# Learned estimates of DFT results for possibly hypothetical materials (not calculations)

ML-r2SCAN+rVV10 predicts that P6/mmm SrPd5(10-10) on R-3m RbSmS2(0001) has an interface dipole (ID) of 3.47 eV.
ML-r2SCAN+rVV10 predicts that a film of orthorhombic LaAsTe(101) on cubic AlSb(110) has an interface dipole (ID) of -0.71 eV.
ML-r2SCAN+rVV10 gives a film of orthorhombic BaAu2P4(001) on cubic CoSb3(110) an interface dipole (ID) of 0.45 eV.
ML-r2SCAN+rVV10 predicts that a film of rhombohedral MgB9N(01-15) on Tm2S3(0001) (P-3m1) has an interface dipole (ID) of 0.07 eV.
ML-r2SCAN+rVV10 predicts that Cmcm NiB(010) on Fddd Sc2S3(001) has an interface dipole (ID) of 0.63 eV.
ML-r2SCAN+rVV10 predicts that a film of tetragonal Zr3GeO8(001) on orthorhombic SrBi2Ta2O9(100) has an interface dipole (ID) of -0.52 eV.
ML-r2SCAN+rVV10 gives P61 In2Se3(10-10) on P213 FeSi(100) an interface dipole (ID) of 0.59 eV.
ML-r2SCAN+rVV10 predicts that a film of hexagonal AlN(10-10) on tetragonal InPS4(100) has an interface dipole (ID) of -0.67 eV.
ML-r2SCAN+rVV10 predicts that Fm-3m Ac(111) on P-4m2 Ga2AsP(001) [zincblende (100)] has an interface dipole (ID) of -1.26 eV.
ML-r2SCAN+rVV10 gives a film of cubic Cu(100) on cubic Cu3VSe4(110) an interface dipole (ID) of 0.26 eV.
ML-r2SCAN+rVV10 gives a film of cubic Li2Se(111) on tetragonal ZrO2(100) an interface dipole (ID) of -0.28 eV.
ML-r2SCAN+rVV10 predicts that a film of cubic AlP(110) on tetragonal MgSb2O6(100) has an interface dipole (ID) of -0.91 eV.
ML-r2SCAN+rVV10 predicts that a film of orthorhombic Co2Si(100) on hexagonal ZnO(11-20) has an interface dipole (ID) of -0.69 eV.
ML-r2SCAN+rVV10 predicts that a film of monoclinic TaSe3(001) on hexagonal AlN(0001)A has an interface dipole (ID) of 1.49 eV.
ML-r2SCAN+rVV10 gives a film of cubic NaI(100) on rhombohedral AlF3(11-20), fit 3 an interface dipole (ID) of -1.99 eV.
ML-r2SCAN+rVV10 gives a film of tetragonal Ba2ZrO4(001) on cubic In2O3(100) an interface dipole (ID) of -1.90 eV.
ML-r2SCAN+rVV10 predicts that a film of hexagonal ZnO(0001)B on cubic YNiSb(110), fit 2 has an interface dipole (ID) of 0.62 eV.
ML-r2SCAN+rVV10 predicts that a film of cubic Cu3VSe4(110) on monoclinic AlGa3N4(010) [wurtzite (11-20)] has an interface dipole (ID) of -0.36 eV.
ML-r2SCAN+rVV10 predicts that a film of tetragonal Bi2MgO6(100) on cubic BaS(100) has an interface dipole (ID) of 2.68 eV.
ML-r2SCAN+rVV10 predicts that a film of cubic V3Sb(110) on tetragonal AgAuF4(100) has an interface dipole (ID) of -2.26 eV.
ML-r2SCAN+rVV10 predicts that Fm-3m Al(111) on P4/nmm SrTiN2(001) has an interface dipole (ID) of 2.70 eV.
ML-r2SCAN+rVV10 predicts that a film of cubic GaN(110) on tetragonal HgCdTe2(001) [zincblende (100)] has an interface dipole (ID) of 0.41 eV.
ML-r2SCAN+rVV10 gives a film of orthorhombic BaAu2P4(011) on tetragonal Cs2HgO2(101) an interface dipole (ID) of 2.81 eV.
ML-r2SCAN+rVV10 predicts that a film of cubic Ti3AlC(100) on orthorhombic PtGeSe(010) has an interface dipole (ID) of -0.92 eV.